Learned estimates of DFT results (not first-principles results):

Task: estimate the ML-DFT (r2SCAN) result for IrBa₂Al₄ (I4/mmm).
Answer: rms Fermi velocity 3.9 ×10⁵ m/s